About these data: all values are estimated by a machine-learned model of the named method and are neither calculated nor measured. Some random noise has been added.

The ML-r2SCAN value of the dopant segregation energy for Zn at an interstitial site at an interface site in the Ni₅Ga₃/Si(100) stack (remark: an idealized interface) is about -1.6 eV.
ML-HSE06 puts the binding energy (positive if they attract) (between neutral defects) for C on O's site next to Cd on Hf's site in HfO2 (Pca21) at 2.13 eV.
The ML-HSE06 functional places the attachment energy (one extra neutral interstitial joining a neutral cluster, positive if bound) for interstitial H attached to the Sb2V complex in diamond-cubic Ge (Fd-3m) at 1.9 eV.
Density functional theory with ML-HSE06 puts the binding energy (positive if they attract) (between neutral defects) for Cl_N-C_N in AlN at 5.02 eV.
